Predictions of a model fitted to DFT for materials that may not exist (not first-principles results).

| crystal | symmetry | functional | Frohlich constant for electrons |
|---|---|---|---|
| BaBeAs2O7 | P-1 | ML-r2SCAN meta-GGA | 2.88 |
| Ba2BiIn3O8 | Fmm2 | ML-r2SCAN meta-GGA | 2.41 |
| Na2TlGdO4 | Fmmm | ML-r2SCAN meta-GGA | 1.72 |
| Zn7CrC3O16 | P2_1 | ML-r2SCAN meta-GGA | 10.7 |